These calculated values have been blurred a little, so none is exact.

The entry for In0.3125Al0.625Ga0.0625As0.0625P0.9375/GaAs on GaAs(001) records the approximate HSE06 with spin–orbit coupling ΔEc (GaAs relative to In₀.₃₁₂₅Al₀.₆₂₅Ga₀.₀₆₂₅As₀.₀₆₂₅P₀.₉₃₇₅) as about -0.1 eV.
Going by approximate LDA (Quantum ESPRESSO, on a learned potential's structure), the mean segregation energy ΔE_seg per point defect for a (10-12) grain boundary in Ru with C in hole 2, in a 2-fold cell should be about -0.78 eV.
Q: What is the approximate r2SCAN+rVV10 with HSE06 band edges electron barrier height for perovskite CaSnO₃(010) covered by Co₂MnGa(100) (remark: this method failed a lab check: a barrier's change between two metals on one substrate)? A: 1.5 eV.
Question: For vanadium (V, which isn't a vacancy) on Si's site next to interstitial F in 4H-SiC (P63mc), what is the Eb (energy cost of separating the pair) for vanadium_Si[+1] + Fᵢ[-1] -> (vanadium_Si-Fᵢ)[0] in approximate DFT-r2SCAN? Answer: 1.3 eV.
Approximate DFT-HSE06 predicts the metastable (+2/+1) thermodynamic transition level below the conduction band edge for the C–Sc complex (C_O–Sc_Zr) in baddeleyite (zirconium dioxide) to be about 2.10 eV.
The value we adopt for the approximate DFT-HSE06 metastable (+2/+1) thermodynamic transition level below the conduction band edge of the F–In complex (F_O–In_Zn) in zincite (zinc(II) oxide) is about 0.0 eV.
Within the approximate DFT-r2SCAN approximation, the segregation energy from bulk AlN for oxygen occupying the nitrogen site at the boundary between the AlN layer and the underlying GaN(0001) (2.85 x 10^14 cm^-2) takes the value -0.41 eV.
Modelling a Σ9(221) grain boundary in Mo, second form, with its roomy atom taken out with approximate r2SCAN (Ansatz, on a learned potential's structure, mesh ang: 32), one finds that the mean segregation energy ΔE_seg per point defect is -3.12 eV.
Method: approximate DFT-HSE06; property: Eb (energy cost of separating the pair) for Fermi level at the host's own trapped hole's level; structure: the Al–Sc complex (Al_Zr–Sc_Zr) in monoclinic zirconium dioxide (remark: the host may rearrange around Al_Zr–Sc_Zr(0); the host may rearrange around Al_Zr(+1); the host may rearrange around Sc_Zr(+1)); value: 0.4 eV.
Property: ΔEc (WSe₂ relative to PbI₂); system: WSe₂/PbI₂ bilayer; approximate r2SCAN+rVV10 with HSE06 band edges value: about 0.8 eV.
If you need the ideal work of separation for P3221 SiO2(10-10) on R-3c Cr2O3(01-12), approximate r2SCAN+rVV10 gives 3.75 J m-2.
Approximate dielectric-dependent hybrid with spin–orbit coupling puts the ΔEc (BiAl₀.₇₅Ga₀.₂₅O₃ relative to NaSbO₃) for the junction between NaSbO₃ and BiGa₀.₂₅Al₀.₇₅O₃, pseudomorphic on BiAl₀.₇₅Ga₀.₂₅O₃(001) (remark: this method failed a lab check: barrier for electrons) at 0.94 eV.
The (+2/+1) thermodynamic transition level above the valence band edge that approximate PBE0 assigns to Ca on Al's site next to Si on Al's site in alpha-Al2O3 (R-3c) is 0.79 eV.
What does approximate DFT-HSE06 give for the (+3/+1) thermodynamic transition level above the valence band edge of the F–S complex (F_O–S_O) in monoclinic hafnia (No. 14) (remark: a level of F_O–S_O may be missing)? 1.8 eV.
The short answer is that the approximate HSE06 (VASP, on a learned potential's structure, coarse mesh) mean segregation energy ΔE_seg per point defect for a (101̄5) grain boundary in ruthenium with sulfur filling interstice 3 and oxygen replacing the host atom at the open site is -1.5 eV.
The predicted unrelaxed work of adhesion for the crystalline Ta/ZrO₂ interface, with 4.5 O/nm² at the interface (remark: a learned potential made the glass), using approximate DFT-r2SCAN, is about 3.58 J m-2.
